Predictions of a model fitted to DFT for possibly hypothetical materials (not calculations).

Compound & Space group & Functional & Imaginary part of the interband dielectric function at 1.5 eV \\
\hline
CaRhIn₄ & Pmma & ML-DFT (r2SCAN) & 41 \\
Ba2PdZn3Ge4 & P-4m2 & ML-DFT (r2SCAN) & 13 \\
Pd₈Si₂Sn & C2/m & ML-DFT (r2SCAN) & 19 \\
Co₂AlZn₄ & R3̄m & ML-DFT (r2SCAN) & 25 \\
Cr8Ag2Ru5Rh5 & Pm & ML-DFT (r2SCAN) & 45 \\
TiWNi₂ & Fm3̄m & ML-DFT (r2SCAN) & 20 \\
Ni₁₂SnSb₃ & P4/mmm & ML-DFT (r2SCAN) & 41 \\
ZrIrTi2 & P4/mmm & ML-DFT (r2SCAN) & 34 \\
In₉Cu₃Ag₂TeRh & Immm & ML-DFT (r2SCAN) & 33 \\
ScIrRhIn & Pmmm & ML-DFT (r2SCAN) & 30 \\
Ca₄Sc₃Zn₆P₄Pt₈ & P1̄ & ML-DFT (r2SCAN) & 19 \\
Mg₁₈Al₂InSb₇Ir₂ & C2/m & ML-DFT (r2SCAN) & 17 \\
VNi₅Al₆ & C2/m & ML-DFT (r2SCAN) & 23 \\
ScZn2Al2 & Cmcm & ML-DFT (r2SCAN) & 30 \\
La2RhZn3 & Pmm2 & ML-DFT (r2SCAN) & 22 \\
Cr3Ga3Si4RhAu6 & P2/m & ML-DFT (r2SCAN) & 25 \\